Estimates for ideal, clean interfaces

Task: estimate the ML-r2SCAN+rVV10 result for I4/mmm Bi2O2Se(101) on Pc Ag2ZnSiS4(010).
Answer: work of separation 0.6 J/m²

Q: What does ML-r2SCAN+rVV10 give for titanium monoxide (201̄) (C2/m) covered by TaNi₂(112) (I4/mmm)?
A: The work of separation is 3.2 J/m².

Task: estimate the ML-r2SCAN+rVV10 result for palladium(111) (Fm3̄m) covered by copper dialuminide (101) (I4/mcm).
Answer: work of separation 4.3 J/m²

Q: What does ML-r2SCAN+rVV10 give for hafnium germanate (112) covered by cobalt aluminide (110) (remark: this method failed a lab check: a work of adhesion's change between two substrates)?
A: The work of separation is 2.2 J/m².